crystal & space group & system & method & remark & result \\
\hline
amorphous Si₁₄Sb₁₉Te₆₇ & - & - & an ML model of a learned potential & - & mass density ρm 5.26 g/cc \\
Ba2TlCu3AgO8 & I-4m2 & - & ML-DFT-r2SCAN & - & compression modulus 115 GPa \\
monoclinic Ba₂TiO(PO₄)₂ & Cc & - & ML-DFT-r2SCAN & - & static k value 16.1 \\
largely disordered CrHf/SiO₂ gate stack & - & - & ML-DFT-r2SCAN & a learned potential made the glass; this method failed a lab check & effective workfunction Φ_eff 3.55 eV \\
FeB-type zirconium monogermanide & - & (101)-oriented surface & ML-BEEF-vdW, on RPBE's structures & - & H adsorption energy (BEEF-vdW) -0.52 eV \\
TiSe₂(0001) on a SiO₂(100) (I4̄2d) substrate & - & - & ML-r²SCAN+rVV10 with HSE06 band edges & this method failed a lab check & electron injection barrier 3.12 eV \\
Sc(0001)/ML h-BN contact & - & - & ML-r²SCAN+rVV10 & - & unrelaxed work of separation W_sep 1.52 J/m² \\
orthorhombic ZrTa₆NbPt & Imma & Ta_Zr–Zr_Ta double antisite, charge: 0 & ML-DFT-r2SCAN & - & formation energy of a pair of neighbouring anti-site defects -0.03 eV \\
BaSnO₃(100)/Cs₂HgO₂(001) interface & - & - & ML-r²SCAN+rVV10 & this method failed a lab check & ideal work of separation 1.21 J/m² \\
face-centered cubic aluminum & - & dilute solid solution of palladium & ML-DFT-r2SCAN & - & E_sol relative to the pure solute element -1.48 eV \\
Pb₃Pt/ZrO₂ gate stack, interfacial oxygen 4.5 nm⁻² & - & - & ML-DFT-r2SCAN & a learned potential made the glass & unrelaxed work of separation 2.21 J/m² \\
monoclinic TlGeS₂ & C2/m & - & ML-DFT-r2SCAN & - & effective mass of a hole (m*h) 0.78 m₀ \\